Output of a DFT surrogate for possibly hypothetical materials (not simulated directly).

When the AlGaAs2(110)/VSi2 interface is calculated with ML-DFT (r2SCAN), the interface energy is 1.68 J/m^2.

When Sc on GaN(0001) is calculated with ML-DFT (r2SCAN), the interface energy is -5.31 J/m^2.

When the CdSe(000-1)/TiN interface is calculated with ML-DFT (r2SCAN), the interface energy is 1.13 J/m^2.

We ran ML-DFT (r2SCAN) on WSi2 on β-Ga2O3(-201) and found that its interface energy is 0.25 J/m^2.

We ran ML-DFT (r2SCAN) on LaPd3 on AlSb(001) and found that its interface energy is -0.20 J/m^2.

When the InAlAs2(001)/ScGa3 interface is calculated with ML-DFT (r2SCAN), the interface energy is 0.18 J/m^2.

We ran ML-DFT (r2SCAN) on the Ge(111)/CaPb3 interface and found that its interface energy is 0.17 J/m^2.

We ran ML-DFT (r2SCAN) on Ti3Sb on InP(110) and found that its interface energy is -0.49 J/m^2.

When YPb3 on AlGaN2(000-1) is calculated with ML-DFT (r2SCAN), the interface energy is 0.74 J/m^2.

We ran ML-DFT (r2SCAN) on the InAs(110)/Ni2In interface and found that its interface energy is 0.38 J/m^2.

We ran ML-DFT (r2SCAN) on the GaSb(001)/HfGe2 interface and found that its interface energy is 0.57 J/m^2.

We ran ML-DFT (r2SCAN) on the AlN(0001)/La2Ni3 interface and found that its interface energy is 1.35 J/m^2.

We ran ML-DFT (r2SCAN) on Nb3Sb on GaSb(001) and found that its interface energy is 0.95 J/m^2.

When ZrIr2 on BeTe(110) is calculated with ML-DFT (r2SCAN), the interface energy is 0.87 J/m^2.

When CoZr2 on AlSb(110) is calculated with ML-DFT (r2SCAN), the interface energy is 0.13 J/m^2.

When the GaP(001)/Sm interface is calculated with ML-DFT (r2SCAN), the interface energy is -3.17 J/m^2.